Formula & Space group & Functional & r2SCAN Eg w/ SOC [eV] \\
\hline
As₄H₃KO₁₂ & P1, triclinic & ML-r2SCAN + SOC & 3.87 \\
CaHgNaSb & F4̄3m, cubic & ML-r2SCAN + SOC & 0.54 \\
ordered RbBr₀.₈Cl₀.₂ & Immm, orthorhombic & ML-r2SCAN + SOC & 4.89 \\
Cs3AlH6 & Fm-3m & ML-r2SCAN + SOC & 3.00 \\